Estimates for ideal, clean interfaces

* P3̄m1 La₂O₃(0001) on top of R3̄m KLuS₂(0001): ML-r2SCAN+rVV10 work of separation 0.29 J/m²
* Fd3̄m LuRh₂(110) on top of R3̄m RbDyO₂(101̄4): ML-r2SCAN+rVV10 (remark: this method failed a lab check: work of separation) work of separation 1.48 J/m²
* Fddd TiSi₂(010) on top of Fm3̄m Al(100): ML-r2SCAN+rVV10 work of separation 2.4 J/m²
* Ima2 Sr₂In₂O₅(100) on top of P6₃/mmc AgCoO₂(101̄0): ML-r2SCAN+rVV10 work of separation 1.35 J/m²
* I4/mmm TiAl₃(112) on top of Pm3̄n Nb₃Au(110): ML-r2SCAN+rVV10 work of separation 3.65 J/m²
* Ti-terminated PbTiO₃(100) (tetragonal perovskite structure) covered by Al(111): ML-r2SCAN+rVV10 (remark: this method failed a lab check: a work of adhesion's change between two substrates) work of separation 1.27 J/m²
* Ni₂Si(210) (Co2Si structure) covered by Cu(001): ML-r2SCAN+rVV10 (remark: this method has passed no lab check, and failed one on pairs that react) work of separation 3.36 J/m²
* P6₃/mmc Tb(101̄0) on top of P4₂/n Nb₃Si(100): ML-r2SCAN+rVV10 work of separation 3.21 J/m²
* R32 Ni₃S₂(101̄1) on top of P2₁/c Ag₂SiS₃(001): ML-r2SCAN+rVV10 (remark: this method failed a lab check: work of separation) work of separation 0.59 J/m²
* C2/m TaTe2(20-1) on Pmmn TaNi3(001): ML-r2SCAN+rVV10 work of separation 1.64 J/m²
* Fm3̄m LaH₂(111) on top of P3̄c1 Mg₄Ta₂O₉(0001): ML-r2SCAN+rVV10 (remark: this method failed a lab check: work of separation) work of separation 0.7 J/m²
* I4₁/amd MoB(001) on top of Fm3̄m PtSn₂(110): ML-r2SCAN+rVV10 work of separation 2.23 J/m²
* Immm V₃B₄(001) on top of Cmc2₁ Sr₂Nb₂O₇(010): ML-r2SCAN+rVV10 (remark: this method failed a lab check: work of separation) work of separation 2.12 J/m²
* Fd3̄m Ge(110) on top of I4̄2d ZnSiAs₂(101): ML-r2SCAN+rVV10 work of separation 1.37 J/m²
* I4/mcm Mo5Ge3(110) on Pmc21 ScAlN2(110) [wurtzite (10-10)]: ML-r2SCAN+rVV10 (remark: this method failed a lab check: work of separation) work of separation 2.24 J/m²
* P6/mmm AlB₂(101̄1) on top of Fddd TiSi₂(001): ML-r2SCAN+rVV10 work of separation 2.6 J/m²
* Pm3̄m YZn(110) on top of Pnma SrZrO₃(001): ML-r2SCAN+rVV10 (remark: this method failed a lab check: work of separation) work of separation 1.53 J/m²
* Fm3̄m Au(100) on top of Pnma TiB(001): ML-r2SCAN+rVV10 work of separation 3.51 J/m²
* F4̄3m ZnS(111)A on top of I4/mmm Bi₂O₂Se(101): ML-r2SCAN+rVV10 work of separation 0.63 J/m²
* Ta-terminated Ta₂N(101̄1) (ε-Fe2N structure) covered by Li(110): ML-r2SCAN+rVV10 (remark: this method has passed no lab check, and failed one on pairs that react) work of separation 2.55 J/m²
* Fm-3m Cs2ZrCl6(100) on I41/a CaWO4(001): ML-r2SCAN+rVV10 work of separation 0.24 J/m²
* I4̄2m Cu₂CdGeTe₄(001) on top of I4̄2d AgGaSe₂(101): ML-r2SCAN+rVV10 work of separation 0.44 J/m²
* I4̄3d Y₂C₃(100) on top of Pnnm OsP₂(101): ML-r2SCAN+rVV10 (remark: this method failed a lab check: work of separation) work of separation 2.64 J/m²
* F4̄3m InAs(100) on top of F4̄3m TiPtSn(100): ML-r2SCAN+rVV10 work of separation 2.38 J/m²